Surrogate-model predictions

Fe(110) with a W₂B(001) overlayer
functional: ML-estimated r2SCAN+rVV10
ideal work of separation: 5.7 J m⁻²

Cu₃Ge(100) with a TbHg(111) overlayer
functional: ML-estimated r2SCAN+rVV10
ideal work of separation: 2.2 J m⁻²

LaRu₂(111) with a HoRh(111) overlayer
functional: ML-estimated r2SCAN+rVV10
ideal work of separation: 3.1 J m⁻²

Pnma Cr3C2(001) on P63/mmc Er(10-10)
functional: ML-estimated r2SCAN+rVV10
ideal work of separation: 3.6 J m⁻²

Ca₂PI(0001) with a PdGe(011) overlayer
functional: ML-estimated r2SCAN+rVV10
remark: this method failed a lab check: work of separation
ideal work of separation: 0.3 J m⁻²

Bi₂Al₄O₉(001) with a BaO(100) overlayer
functional: ML-estimated r2SCAN+rVV10
ideal work of separation: 0.8 J m⁻²

Ru(0001)/B-terminated Mo₂B(001)
functional: ML-estimated r2SCAN+rVV10
remark: this method has passed no lab check, and failed one on pairs that react
ideal work of separation: 5.1 J m⁻²

Co₂B(211) with an Al(100) overlayer
functional: ML-estimated r2SCAN+rVV10
ideal work of separation: 4 J m⁻²

Fd-3m PrMg2(111) on Pmmn Cu3Sn(100)
functional: ML-estimated r2SCAN+rVV10
ideal work of separation: 2.1 J m⁻²

ZnPdF₆(0001) with a Ni₃Si(111) overlayer
functional: ML-estimated r2SCAN+rVV10
remark: this method failed a lab check: work of separation
ideal work of separation: 2.7 J m⁻²

GaAs(110) with a CsCl(100) overlayer
functional: ML-estimated r2SCAN+rVV10
ideal work of separation: 0.5 J m⁻²

Be(0001) on TiO2(101) (rutile structure)
functional: ML-estimated r2SCAN+rVV10
remark: this method failed a lab check: a work of adhesion's change between two substrates
ideal work of separation: 1.7 J m⁻²

P-6m2 TaN(10-10) on F-43m ScNiBi(110)
functional: ML-estimated r2SCAN+rVV10
remark: this method failed a lab check: work of separation
ideal work of separation: 1.4 J m⁻²

P6/mmm AlB2(10-12) on F-43m AlSb(110)
functional: ML-estimated r2SCAN+rVV10
remark: this method failed a lab check: work of separation
ideal work of separation: 1.4 J m⁻²

W₂C(010) with a Hf₂S(0001) overlayer
functional: ML-estimated r2SCAN+rVV10
ideal work of separation: 5.2 J m⁻²

Cmcm CaTi2O4(010) on Fmmm Cs2P3(001)
functional: ML-estimated r2SCAN+rVV10
remark: this method failed a lab check: work of separation
ideal work of separation: 0.3 J m⁻²

YPt₃(100) with a ScPd₃(110) overlayer
functional: ML-estimated r2SCAN+rVV10
ideal work of separation: 4.2 J m⁻²

CaGeN₂(001) with a Cu₂CdSnS₄(001) overlayer
functional: ML-estimated r2SCAN+rVV10
ideal work of separation: 1.2 J m⁻²

Rh(111) with a Ti₃SiC₂(0001) overlayer
functional: ML-estimated r2SCAN+rVV10
ideal work of separation: 6 J m⁻²

NiS(112̄0) with an YGe(010) overlayer
functional: ML-estimated r2SCAN+rVV10
ideal work of separation: 2.2 J m⁻²

Ba₂PCl(101̄4) with an InAs(110) overlayer
functional: ML-estimated r2SCAN+rVV10
ideal work of separation: 0.6 J m⁻²

Ce(001)/TiC(001)
functional: ML-estimated r2SCAN+rVV10
remark: this method has passed no lab check, and failed one on pairs that react
ideal work of separation: 2.4 J m⁻²

Cs(110) with a Nb₃Sn(100) overlayer
functional: ML-estimated r2SCAN+rVV10
ideal work of separation: 1 J m⁻²

P21/m Nb2Se3(10-1) on P-421m BaSe3(001)
functional: ML-estimated r2SCAN+rVV10
remark: this method failed a lab check: work of separation
ideal work of separation: 0.3 J m⁻²

AlNbO₄(201̄) with an YH₂(111) overlayer
functional: ML-estimated r2SCAN+rVV10
remark: this method failed a lab check: work of separation
ideal work of separation: 0.6 J m⁻²

Pm(0001) with a Zr₅Al₃C(101̄1) overlayer
functional: ML-estimated r2SCAN+rVV10
ideal work of separation: 2.6 J m⁻²

Sr(001)/BaO(001)
functional: ML-estimated r2SCAN+rVV10
remark: this method failed a lab check: a work of adhesion's change between two substrates
ideal work of separation: 0.6 J m⁻²

Co₂MnGe(100) with an Ir₂Si(001) overlayer
functional: ML-estimated r2SCAN+rVV10
ideal work of separation: 4.4 J m⁻²

Sr(001) on LaOBr(001) (matlockite structure)
functional: ML-estimated r2SCAN+rVV10
remark: this method failed a lab check: a work of adhesion's change between two substrates
ideal work of separation: 0.4 J m⁻²

monoclinic Al₂O₃(100) with a BaSrTi₂O₆(110) [perovskite (100)] overlayer
functional: ML-estimated r2SCAN+rVV10
ideal work of separation: 2.1 J m⁻²

Sn(100)/YAlO₃(100)
functional: ML-estimated r2SCAN+rVV10
remark: this method failed a lab check: a work of adhesion's change between two substrates
ideal work of separation: 0.7 J m⁻²

IrO₂(100) with a NiAs(101̄0) overlayer
functional: ML-estimated r2SCAN+rVV10
ideal work of separation: 1.9 J m⁻²